Estimated by a model fitted to DFT

formula, method, remark, work of separation [J/m^2]
NiAl(110) on SiO2(100) (rutile structure), ML-r²SCAN+rVV10, this method failed a lab check: a work of adhesion's change between two substrates, 0.28